compound  functional  remark  density [g/cm³]
amorphous (Al₂O₃)₀.₃₅₇(ZrO₂)₀.₄₄₃(Ta₂O₅)₀.₀₇₁(SiO₂)₀.₁₂₉  ML-r²SCAN+rVV10  a learned potential made the glass  4.54
amorphous Ti47Al28Ge25 oxide  ML-r²SCAN+rVV10  a learned potential made the glass  3.82
amorphous Fe₆₈W₄B₂₈ (at.%)  ML-r2SCAN  a learned potential made the glass  7.94
amorphous P3Ge61S36  ML-r²SCAN+rVV10  a learned potential made the glass  4.05
amorphous Si62Zr19Ba19 oxide  ML-r²SCAN+rVV10  a learned potential made the glass  3.55
amorphous Na43Si31Co26 oxide  ML-r²SCAN+rVV10  a learned potential made the glass  3.03
amorphous Ge₁₈Sb₃₀Se₄₆S₆ (at.%)  ML-r²SCAN+rVV10  a learned potential made the glass  4.94
amorphous Fe₇₄Co₉B₁₇ (at.%)  ML-r2SCAN  a learned potential made the glass  7.51
amorphous (SiO₂)₀.₇₂₆(Y₂O₃)₀.₁₄(Al₂O₃)₀.₁₃₄  ML-r²SCAN+rVV10  a learned potential made the glass  3.12
amorphous Y69Zr14Al10Hf7 oxynitride with 12% N  ML-r²SCAN+rVV10  a learned potential made the glass  5.34
amorphous Zr80Y20 oxide  ML-r²SCAN+rVV10  a learned potential made the glass  5.46
amorphous Hf₀.₆Y₀.₄O₀.₇₂N₀.₇₂  ML-r²SCAN+rVV10  a learned potential made the glass  7.96
amorphous Ge₀.₅Ba₀.₃₂Si₀.₁₁Hf₀.₀₇O₀.₉₁₁N₀.₅₁₃  ML-r²SCAN+rVV10  a learned potential made the glass  5.19
amorphous Co81Ge11B8  ML-r2SCAN  a learned potential made the glass  8.63
amorphous Ge₁₁Si₄Te₅₉Se₂₆ (at.%)  ML-r²SCAN+rVV10  a learned potential made the glass  5.06
amorphous (HfO₂)₀.₈₈₃(B₂O₃)₀.₀₉₅(La₂O₃)₀.₀₂₂  ML-r²SCAN+rVV10  a learned potential made the glass  8.41
amorphous Hf₀.₉₆Zr₀.₀₄ON₀.₆₆₇  ML-r²SCAN+rVV10  a learned potential made the glass  9.87
amorphous Zr₄₅Ga₁₃As₄Se₃₈ (at.%)  ML-r²SCAN+rVV10  a learned potential made the glass  5.98
amorphous Ga₂O₃–In₂O₃–ZnO (54.8 mol% Ga₂O₃, 19.1 mol% In₂O₃, 26.1 mol% ZnO)  ML-r²SCAN+rVV10  a learned potential made the glass  5.68
amorphous (GeO₂)₀.₆₂(SiO₂)₀.₂₇(TiO₂)₀.₁₁  ML-r²SCAN+rVV10  a learned potential made the glass  3.20
amorphous (Al₂O₃)₀.₈₅(Nb₂O₅)₀.₁₅  ML-r²SCAN+rVV10  a learned potential made the glass  3.58
amorphous Ta₉₀P₁₀  ML-r²SCAN+rVV10  a learned potential made the glass  15.33
amorphous Ga₃₄As₁₆Te₇Se₄₃ (at.%)  ML-r²SCAN+rVV10  a learned potential made the glass  4.85
amorphous Zn51La33Co16 oxide  ML-r²SCAN+rVV10  a learned potential made the glass  5.95